Machine-learning estimates, not calculations

Calculations on P42/nmc Nb4O5(101) on P63/mmc Tc(10-10) with estimated r²SCAN+rVV10 yield an ideal work of separation of 2.77 J/m².

With estimated r²SCAN+rVV10, we obtain for the Cu(001)/N-terminated Ti3AlN(111) interface (remark: this method has passed no lab check, and failed one on pairs that react) an ideal work of separation of 2.84 J/m².